Machine-learning estimates, not calculations

* diamond-cubic Ge in Fd-3m, Te on Ge's site next to a vacancy of Ge: ML-HSE (remark: shallow levels aren't counted) (-/0) defect level below the bottom of the conduction band 0.52 eV
* β-N4Si3 in No. 176, defect pair of a missing N atom and a substitutional Ca impurity at the Si site: estimated HSE (remark: shallow levels aren't counted) (+/2+) defect level below the bottom of the conduction band 5.5 eV
* monoclinic HfO2 in P21/c, I on O's site next to interstitial Ni: ML-predicted HSE (remark: shallow levels aren't counted) (4+/5+) defect level below the bottom of the conduction band 5.14 eV
* HfO4Si in No. 141, defect pair of the H interstitial and the Co interstitial: ML-predicted HSE (remark: shallow levels aren't counted) (-/0) defect level below the bottom of the conduction band 1.1 eV
* α-quartz O2Si in No. 154, defect pair of the N interstitial and a substitutional S impurity at the O site: ML-HSE (remark: shallow levels aren't counted) (2+/3+) defect level below the bottom of the conduction band 7.68 eV
* rhombohedral perovskite AlLaO3, defect pair of a missing La atom and a substitutional Ti impurity at the La site: ML-estimated HSE (remark: shallow levels aren't counted) (-/0) defect level below the bottom of the conduction band 4.71 eV
* 4H-CSi, defect pair of the O interstitial and a substitutional Pd impurity at the C site: surrogate HSE (remark: shallow levels aren't counted) (0/+) defect level below the bottom of the conduction band 1.88 eV
* wurtzite BeO in P63mc, Zr on Be's site next to a vacancy of Be: ML-predicted HSE (remark: shallow levels aren't counted) (0/+) defect level below the bottom of the conduction band 8.16 eV